| formula | functional | specific interfacial energy [J m-2] |
|---|---|---|
| Mo2N on Si(111), with segregated In | ML-DFT (r2SCAN) | 1.0 |